MnAl2O5 [#63] by ML-r²SCAN → polaron binding energy Ep (holes) 234 meV
TbSBr [#122] by ML-r²SCAN+rVV10 and r²SCAN → polaron binding energy Ep (holes) 78 meV
Sr2Bi2O2Te3 [C2/m] by ML-r²SCAN → polaron binding energy Ep (holes) 21 meV
NaErZnTe3 [#63] by ML-r²SCAN+rVV10 and r²SCAN → polaron binding energy Ep (holes) 27 meV
LaSeCl [#62] by ML-r²SCAN+rVV10 and r²SCAN → polaron binding energy Ep (holes) 57 meV
Ba2TiS4 [#11] by ML-r²SCAN+rVV10 and r²SCAN → polaron binding energy Ep (holes) 92 meV
SrAg2Cl4 [I41/a] by ML-r²SCAN → polaron binding energy Ep (holes) 142 meV
RbLa3SiS7 [#173] by ML-r²SCAN → polaron binding energy Ep (holes) 91 meV